Machine-learning estimates, not calculations

Fm-3m TiC(100) on Pm-3m BaNbO3(100); surrogate r²SCAN+rVV10; work of separation per unit area 1.76 J/m^2
LaSe (100) [Fm-3m]/SrIn2P2 (0001) [P6_3/mmc]; surrogate r²SCAN+rVV10 (remark: this method failed a lab check: work of separation); work of separation per unit area 1.43 J/m^2
Na (110) [Im-3m]/TaON (11-1) [P2_1/c]; surrogate r²SCAN+rVV10 (remark: this method failed a lab check: work of separation); work of separation per unit area 1 J/m^2
TaIr3 (111) [Pm-3m]/MoN (11-20) [P6_3mc]; surrogate r²SCAN+rVV10; work of separation per unit area 4.36 J/m^2